| Crystal | Symmetry | Theory | Bulk modulus B_0 [GPa] |
|---|---|---|---|
| Cs4GeMoO16 | R3m | ML-r2SCAN+rVV10 | 28.9 |
| Ag2Pu2CBr2Cl4 | R3m | ML-r2SCAN+rVV10 | 26.7 |